# Estimates from a network trained on simulations for known or invented materials (not first-principles results)

Calculations on trigonal OsAl15C8 (P3m1) with ML-r2SCAN meta-GGA yield a permittivity at 633 nm (ε1) of 7.